Neural-network predictions for materials that may not exist:

[ML-DFT-HSE06] CdKSb [P6_3/mmc]: estimated E_gap = 0.63 eV
[ML-DFT-HSE06] Mn3Co4As [P-6m2]: estimated E_gap = 0.00 eV
[ML-DFT-HSE06] Ti2O3Cl [Pmn2_1]: estimated E_gap = 1.45 eV
[ML-DFT-HSE06] Th3CO8 [P4/nbm]: estimated E_gap = 5.74 eV